{"compound": "arsenic in copper at 900 K", "method": "ML-r²SCAN", "Gibbs free energy of grain boundary segregation [eV]": -0.58}
{"compound": "nitrogen in copper at 450 K", "method": "ML-r²SCAN", "Gibbs free energy of grain boundary segregation [eV]": -0.66}